Machine-learning estimates, not calculations

monoclinic HfO2 [P21/c], single H interstitial immediately neighbouring the Sn_Hf substitutional defect by ML-HSE06 -> complex binding energy with E_F at mid-gap 0.1 eV
monoclinic ZrO2 [P21/c], I-on-O substitution next to a vacant Zr site by surrogate HSE06 -> Fermi-level-dependent binding energy at the host's own trapped hole's level 2.56 eV
wurtzite AlN, As_N-B_Al complex by ML-estimated HSE06 -> binding energy (positive if they attract) (As_N(0) + B_Al(0) → As_N–B_Al(0)) 1.19 eV
InGaZnO4 [P2/m], Ti on the In sublattice and Sn on the Ga sublattice side by side, an ordered alloy by ML-predicted HSE06 -> binding energy (positive if they attract) (Fermi level at mid-gap) -0.23 eV